Surrogate-model predictions

According to ML-estimated r2SCAN+rVV10, Pnnm FeAs2(010) on R-3c InF3(01-12) has a work of separation per unit area of 0.98 J/m².
According to ML-estimated r2SCAN+rVV10, Cu2ZnSiS4(010) (Pmn2_1) grown on Rb2PtCl6(111) (Fm-3m) has a work of separation per unit area of 0.39 J/m².
According to ML-estimated r2SCAN+rVV10, Hf2Si(211) (I4/mcm) grown on Ru(10-11) (P6_3/mmc) has a work of separation per unit area of 5.26 J/m².
According to ML-estimated r2SCAN+rVV10, V3Sb(100) (Pm-3n) grown on LaH2(111) (Fm-3m) has a work of separation per unit area of 2.01 J/m².